Surrogate-model predictions

Within ML-predicted r²SCAN+rVV10, Ni3Sn4(001) [C2/m]/Re(10-11) [P63/mmc] is found to have a work of separation of 3.6 J/m^2.
Within ML-predicted r²SCAN+rVV10, P63/mmc Zr(0001) on C2/m Nb6C5(021) is found to have a work of separation of 4.66 J/m^2.
Nb3Se4(11-20) [P63/m]/HfH2(101) [I4/mmm] was studied in ML-predicted r²SCAN+rVV10, where its work of separation equals 1.02 J/m^2.
Within ML-predicted r²SCAN+rVV10, BN(0001) [P63/mmc]/ZrCoBi(110) [F-43m] is found to have a work of separation of 0.41 J/m^2.
RuAl2(001) [Fddd]/BaH2(001) [Pnma] was studied in ML-predicted r²SCAN+rVV10, where its work of separation equals 1.19 J/m^2.
P-3m1 Ta2C(10-10) on P-31m CaSb2O6(11-20) was studied in ML-predicted r²SCAN+rVV10 (remark: this method failed a lab check: work of separation), where its work of separation equals 5.2 J/m^2.
Nb(110) [Im-3m]/Zr3GeO8(101) [I-42m] was studied in ML-predicted r²SCAN+rVV10 (remark: this method failed a lab check: work of separation), where its work of separation equals 2.54 J/m^2.
Within ML-predicted r²SCAN+rVV10, NiSi(001) [Pnma]/CuBr(110) [F-43m] (remark: this method failed a lab check: work of separation) is found to have a work of separation of 1.25 J/m^2.
Na(100) [Im-3m]/NiB(110) [Cmcm] was studied in ML-predicted r²SCAN+rVV10, where its work of separation equals 1.77 J/m^2.
Within ML-predicted r²SCAN+rVV10, TbZn(110) [Pm-3m]/Ba4Sb2O(001) [I4/mmm] (remark: this method failed a lab check: work of separation) is found to have a work of separation of 1.08 J/m^2.
PbS(111) [Fm-3m]/ThSiO4(100) [I41/amd] was studied in ML-predicted r²SCAN+rVV10, where its work of separation equals 0.36 J/m^2.
Mo3Al2C(100) [P4132]/Pt5Se4(001) [P21/c] was studied in ML-predicted r²SCAN+rVV10, where its work of separation equals 2.41 J/m^2.
ZnFe2O4(100) [Fd-3m]/SiSe2(110) [Ibam] was studied in ML-predicted r²SCAN+rVV10, where its work of separation equals 0.37 J/m^2.
Pd13Te3(111) [Fd-3m]/InF3(0001) [R-3c] was studied in ML-predicted r²SCAN+rVV10 (remark: this method failed a lab check: work of separation), where its work of separation equals 0.81 J/m^2.
LaZn(100) [Pm-3m]/Al(100) [Fm-3m] was studied in ML-predicted r²SCAN+rVV10, where its work of separation equals 2.42 J/m^2.
Within ML-predicted r²SCAN+rVV10, ThGe(100) [Fm-3m]/TaN(11-20) [P-62m] is found to have a work of separation of 2.03 J/m^2.
Within ML-predicted r²SCAN+rVV10, the Hf(0001)–V2O5(001) (shcherbinaite structure) interface (remark: this method failed a lab check: a work of adhesion's change between two substrates) is found to have a work of separation of 4.64 J/m^2.
CoGe2(110) [Cmce]/Li2S(110) [Fm-3m] was studied in ML-predicted r²SCAN+rVV10 (remark: this method failed a lab check: work of separation), where its work of separation equals 0.93 J/m^2.
Within ML-predicted r²SCAN+rVV10, NbPd3(112) [I4/mmm]/Te2O5(100) [P21] (remark: this method failed a lab check: work of separation) is found to have a work of separation of 2.9 J/m^2.
Within ML-predicted r²SCAN+rVV10, F-43m ScAuSn(100) on Fm-3m LiF(100) is found to have a work of separation of 0.32 J/m^2.
MnIr(112) [P4/mmm]/Y2BiO2(101) [I4/mmm] was studied in ML-predicted r²SCAN+rVV10, where its work of separation equals 1.85 J/m^2.
Fm-3m ErSb(100) on Pm-3m MgAu(110) was studied in ML-predicted r²SCAN+rVV10, where its work of separation equals 1.2 J/m^2.
RbTmS2(10-11) [R-3m]/ThNiSn(110) [F-43m] was studied in ML-predicted r²SCAN+rVV10, where its work of separation equals 1.23 J/m^2.
V(110) on LaB6(111) (calcium hexaboride structure) was studied in ML-predicted r²SCAN+rVV10 (remark: this method has passed no lab check, and failed one on pairs that react), where its work of separation equals 3.64 J/m^2.
GdSb(100) [Fm-3m]/GeTe(110) [Fm-3m] was studied in ML-predicted r²SCAN+rVV10 (remark: this method failed a lab check: work of separation), where its work of separation equals 0.81 J/m^2.
LuIr2(100) [Fd-3m]/GaN(11-20) [P63mc] was studied in ML-predicted r²SCAN+rVV10 (remark: this method failed a lab check: work of separation), where its work of separation equals 2.79 J/m^2.
P-3m1 Sc2C(0001) on I41/a SrMoO4(001) was studied in ML-predicted r²SCAN+rVV10 (remark: this method failed a lab check: work of separation), where its work of separation equals 2.16 J/m^2.
Within ML-predicted r²SCAN+rVV10, Pm-3m FeNi3(110) on Pna21 MgSiN2(010) (remark: this method failed a lab check: work of separation) is found to have a work of separation of 2.17 J/m^2.
Within ML-predicted r²SCAN+rVV10, ZrSiS(001) [P4/nmm]/ZrGeO4(001) [I41/a] (remark: this method failed a lab check: work of separation) is found to have a work of separation of 1.26 J/m^2.
I4/mmm In(110) on Cmcm SrSn(111) was studied in ML-predicted r²SCAN+rVV10, where its work of separation equals 1.03 J/m^2.
Within ML-predicted r²SCAN+rVV10, ZrTe2(0001) [P-3m1]/K3Bi(0001) [P63/mmc] (remark: this method failed a lab check: work of separation) is found to have a work of separation of 0.52 J/m^2.
Within ML-predicted r²SCAN+rVV10, ZrO2(001) [P42/nmc]/B(01-12) [R-3m] is found to have a work of separation of 3.1 J/m^2.